Calculated results with some random noise added

## wurtzite AlN, interstitial hydrogen beside a missing aluminum atom
approximate HSE06 results
position of the +1/0 level above the VBM: 0.47 eV

## diamond, Sn on the C sublattice directly beside As occupying one C site
approximate HSE06 results
remark: As_C–Sn_C(+1) may not be converged; As_C–Sn_C(0) may not be converged
location of ε(+1/0) above the valence band edge: 4.58 eV

## o-HfO2 in Pca21, Al on Hf's site next to a vacancy of O
approximate HSE06 results
pair binding energy at total charge +1: 1.29 eV

## wurtzite GaN, N_i defect directly beside In on the Ga sublattice
approximate HSE06 results
neutral-state association energy: -0.22 eV